# A fitted model's guesses for real and hypothetical materials

Q: What does ML-r2SCAN+rVV10 give for the (0001) face of Zr9Al21Ag6GeMo9 (R-3m)?
A: The surface energy is 1.85 J/m2.

Task: estimate the ML-r²SCAN result for the HfRh3/InP (100) contact.
Answer: interface energy -0.15 J/m²

Q: What does ML-HSE06 + SOC give for an InP/In0.8125Ga0.1875As0.75P0.25 heterostructure (substrate: In0.4375Ga0.5625As(001)) (remark: this method failed a lab check)?
A: The hole barrier from the first layer into the second is -0.41 eV.

Task: estimate the ML-r2SCAN+D3 result for amorphous Sb30Se70 (remark: a learned potential made the glass).
Answer: predicted gap without tail states 1.00 eV

Q: What does ML-r²SCAN give for a largely disordered Au3Ir/amorphous HfSiO4 gate stack (remark: a learned potential made the glass; this method failed a lab check)?
A: The effective work function is 5.34 eV.

Task: estimate the ML-r2SCAN+rVV10 result for monolayer ZrSe2 on W(110).
Answer: unrelaxed work of separation 1.82 J/m²

Task: estimate the ML-r²SCAN result for RhMg23Y6 (P3221).
Answer: predicted band gap 0.00 eV

Q: What does ML-r²SCAN give for the RhGe/CdS (000-1) contact?
A: The interface energy is 1.11 J/m².

Q: What does ML-r2SCAN+rVV10 with HSE06 band edges give for the Cmcm CrB (010)/R-3m B6P (10-11) interface (remark: this method failed a lab check)?
A: The electron barrier is 1.50 eV.

Q: What does ML-r²SCAN give for strontium orthovanadate (R-3m) (T = 300 K)?
A: The isotopically pure lattice thermal conductivity is 1.21 W/(m K).

Task: estimate the ML-r2SCAN+rVV10 result for a neutral S vacancy (V_S) in cadmium thiogallate (I-42m) (S-rich).
Answer: formation energy 2.71 eV

Task: estimate the ML-r²SCAN result for the Yb/CdTe (110) contact.
Answer: interface energy -3.09 J/m²

Q: What does ML-r2SCAN+rVV10 give for the (310) face of Ag2IrBa4 (C2/m)?
A: The work function is 2.47 eV.

Q: What does ML-r2SCAN+U give for Sr2BiWO6 (P21/c)?
A: The bulk modulus is 130 GPa.

Q: What does ML-r2SCAN+rVV10 with HSE06 band edges give for R-3m Ba3Nb2O8(01-15) on R-3c Ba3W2O9(11-20)?
A: The valence offset (film less substrate) is -0.67 eV.

Q: What does ML-r2SCAN with HSE06's shift give for amorphous Nb20.1Hf4.5Ti3Ge2.4O70 (remark: a learned potential made the glass; this method failed a lab check)?
A: The predicted Tauc gap is 4.21 eV.

Task: estimate the ML-HSE06+D3 result for Co3Y4K3Se8S4 (P-1).
Answer: predicted band gap 1.46 eV

Q: What does ML-r2SCAN+rVV10 with HSE06 band edges give for the Pm-3m HfIr3 (110)/P21/m PbTi3O7 (100) interface, fit 2 (remark: this method failed a lab check)?
A: The electron barrier is 0.61 eV.

Q: What does ML-HSE06 + SOC give for a Ga0.6875In0.3125As/InAs heterostructure (substrate: GaSb(001)) (remark: this method failed a lab check)?
A: The hole barrier from the first layer into the second is 0.24 eV.

Q: What does ML-r²SCAN give for Sr3MgIn (Cmcm)?
A: The plasma frequency is 2.65 eV.

Q: What does ML-HSE06 + SOC give for In0.5Ga0.5P/AlAs0.6875Sb0.3125 on InP(001) (remark: this method failed a lab check)?
A: The electron barrier from the first layer into the second is 0.29 eV.

Q: What does ML-HSE give for Pb3O2 (Cmme)?
A: The predicted band gap is 0.00 eV.

Task: estimate the ML-r²SCAN result for BiPb9Pd10CoTi10 (Pmm2).
Answer: bulk modulus 116 GPa

Q: What does ML-HSE give for C26H24CoN2O12 (P-1)?
A: The predicted band gap is 3.19 eV.

Q: What does ML-r²SCAN give for a crystalline YZrN2/amorphous HfSiO4 gate stack (remark: a learned potential made the glass)?
A: The unrelaxed work of separation is 1.71 J/m².

Task: estimate the ML-r²SCAN result for amorphous Si56Sr29Mg15 oxide (remark: a learned potential made the glass).
Answer: formation energy -3.07 eV/atom

Q: What does ML-BEEF-vdW, on RPBE's structures give for the (110) face of ReNa2O4 (Fd-3m)?
A: The adsorption energy of CO by BEEF-vdW is -0.53 eV.

Task: estimate the ML-r2SCAN+rVV10 with HSE06 band edges result for Pnma NiSi(011) on P43212 Y2Ge2O7(001) (remark: this method failed a lab check).
Answer: electron barrier 0.94 eV

Task: estimate the ML-r²SCAN result for NbB2Pd15Pt6Rh12 (P2/c).
Answer: predicted band gap 0.00 eV

Q: What does ML-r²SCAN give for amorphous Bi54Mg46 oxide (remark: a learned potential made the glass)?
A: The static dielectric constant is 18.8.

Task: estimate the ML-r2SCAN+rVV10 result for an Au (100) contact to HfSe2 monolayer.
Answer: unrelaxed work of separation 0.66 J/m²

Q: What does ML-r²SCAN give for ZrAgF5 (C2/c)?
A: The static dielectric constant is 9.2.